Surrogate-model predictions for real and hypothetical materials

| Compound | Space group | Functional | Static relative permittivity |
|---|---|---|---|
| SrLiVO4 | Cm | ML-r2SCAN and PBEsol+U | 9 |